Estimates for ideal, clean interfaces

| formula | theory | remark | work of separation W_sep [J m-2] |
|---|---|---|---|
| Nb5B6 (010)/Li (100) interface | ML-predicted r²SCAN+rVV10 | - | 2.1 |
| SrGa4O7 (100)/BaSiO3 (001) interface | ML-predicted r²SCAN+rVV10 | - | 1.6 |
| GeAsSe (001)/IrF3 (01-12) interface | ML-predicted r²SCAN+rVV10 | - | 0.7 |
| I4/mmm NbGa3(001) on P63mc GaN(11-20) | ML-predicted r²SCAN+rVV10 | this method failed a lab check: work of separation | 2.3 |
| Sc3InN (110)/TaRuSb (100) interface | ML-predicted r²SCAN+rVV10 | this method failed a lab check: work of separation | 2.2 |
| HoTl (100)/NbAu2 (11-20) interface | ML-predicted r²SCAN+rVV10 | - | 3.4 |
| Pd (111)/CaTiO3 (100) interface | ML-predicted r²SCAN+rVV10 | this method failed a lab check: a work of adhesion's change between two substrates | 1.1 |
| NbSi2 (10-10)/hexagonal La (0001) interface | ML-predicted r²SCAN+rVV10 | - | 3 |
| HgCdTe2 (100) [zincblende (110)]/Ca4As2O (001) interface | ML-predicted r²SCAN+rVV10 | - | 0.7 |
| P213 CoSi(100) on Fm-3m GeTe(110) | ML-predicted r²SCAN+rVV10 | this method failed a lab check: work of separation | 1.6 |
| AgScSe2 (10-12)/YOF (0001) interface | ML-predicted r²SCAN+rVV10 | - | 0.5 |
| TiAl (101)/Li3PO4 (010) interface | ML-predicted r²SCAN+rVV10 | this method failed a lab check: a work of adhesion's change between two substrates | 0.9 |